| formula | symmetry | functional | static dielectric constant |
|---|---|---|---|
| monoclinic Ti2VO2(PO4)2 | P21/c | ML-r2SCAN+U and HSE06 | 11.4 |